Machine-learning estimates, not calculations

| Crystal | System | Method | Charge-neutral pair binding energy [eV] |
|---|---|---|---|
| zinc-blende GaAs | Ge occupying one Ga site in the first coordination shell of Zn occupying one Ga site | ML-HSE06 | 1.64 |